Task: estimate the ML-r2SCAN result for Ga3 Sc5 Y1 (space group No. 193).
Answer: ω_p,min 1.82 eV